monoclinic aluminum antimonide AlSb [C2/m, monoclinic] by ML-r²SCAN+rVV10 => upper limit of the phonon spectrum 361 cm⁻¹
orthorhombic americium bromide AmBr3 [Cmcm, orthorhombic] by ML-r²SCAN+rVV10 => upper limit of the phonon spectrum 171 cm⁻¹
rhombohedral aluminum telluride Al7Te10 [R32, rhombohedral] by ML-r²SCAN+rVV10 => upper limit of the phonon spectrum 384 cm⁻¹
triclinic Mo4Sn4InY3O24 [P-1, triclinic] by ML-r²SCAN+U => upper limit of the phonon spectrum 860 cm⁻¹
Ba5Ti3RuN10 [P-4b2] by ML-r²SCAN => upper limit of the phonon spectrum 910 cm⁻¹
Na2Se [Fm-3m] by ML-r²SCAN+rVV10 => upper limit of the phonon spectrum 232 cm⁻¹
orthorhombic chromium lithium arsenide CrLiAs [Amm2, orthorhombic] by ML-r²SCAN => upper limit of the phonon spectrum 385 cm⁻¹
ScAl8Cu7As8 [Cmm2] by ML-r²SCAN => upper limit of the phonon spectrum 387 cm⁻¹